# Values estimated by a neural network for known or invented materials (not first-principles results)

formula	functional	remark	static dielectric constant
amorphous Si–Y–B–O–N (26 at.% Si, 7 at.% Y, 3.7 at.% B, 54.5 at.% O and 8.9 at.% N)	ML-DFT-r2SCAN	a learned potential made the glass	6.83
amorphous Si31.3Hf2O66.7	ML-DFT-r2SCAN	a learned potential made the glass	4.17
amorphous GaAgSiS (atomic ratio Ga:Ag:Si:S = 21:9:25:45)	ML-DFT-r2SCAN	a learned potential made the glass	13.3
amorphous Zn12.6Si10.8P8.2Al5.6O62.9	ML-DFT-r2SCAN	a learned potential made the glass	6.49
amorphous B18.2Si10.2Zr8O63.6	ML-DFT-r2SCAN	a learned potential made the glass	6.32
amorphous Lu36.3W2.3O61.4	ML-DFT-r2SCAN	a learned potential made the glass	15.6
amorphous Ge30As17Sn13Te40	ML-DFT-r2SCAN	a learned potential made the glass	32.8
amorphous Hf16.8Y15.8Al4O63.4	ML-DFT-r2SCAN	a learned potential made the glass	18.2
amorphous Ga53Zn23Mg16In8 oxide	ML-DFT-r2SCAN	a learned potential made the glass	11.8
amorphous Ge16As30Te54	ML-DFT-r2SCAN	a learned potential made the glass	21.7
amorphous B16La14.6Nb6.7O62.7	ML-DFT-r2SCAN	a learned potential made the glass	15.6
amorphous Zr28P28Nb26Y18 oxide	ML-DFT-r2SCAN	a learned potential made the glass	14.9
amorphous Al17.7Si11Zn7.9Bi2.8O60.6	ML-DFT-r2SCAN	a learned potential made the glass	8.4
amorphous As39S28Te33	ML-DFT-r2SCAN	a learned potential made the glass	17.0
amorphous Ga63La37 oxide	ML-DFT-r2SCAN	a learned potential made the glass	16.4
amorphous Hf–Al–O–N (20.9 at.% Hf, 17.8 at.% Al, 47.2 at.% O and 14.1 at.% N)	ML-DFT-r2SCAN	a learned potential made the glass	16.1
amorphous Sn12In9.9Zn7W6.3O64.8	ML-DFT-r2SCAN	a learned potential made the glass	15.4
amorphous Te20Hf13.3O66.7	ML-DFT-r2SCAN	a learned potential made the glass	16.9
amorphous Si–Sr–B–O–N (19.6 at.% Si, 16.2 at.% Sr, 5.8 at.% B, 46.7 at.% O and 11.7 at.% N)	ML-DFT-r2SCAN	a learned potential made the glass	8.9
amorphous GaTeS (atomic ratio Ga:Te:S = 44:24:32)	ML-DFT-r2SCAN	a learned potential made the glass	13.3
amorphous B87As13 oxide	ML-DFT-r2SCAN	a learned potential made the glass	3.98
amorphous Si64Zr36 oxynitride with 72% N	ML-DFT-r2SCAN	a learned potential made the glass	14.5
amorphous Te17.5B10.2Hf7.4O65	ML-DFT-r2SCAN	a learned potential made the glass	13.9
amorphous Sr21.5Zr19O59.5	ML-DFT-r2SCAN	a learned potential made the glass	16.5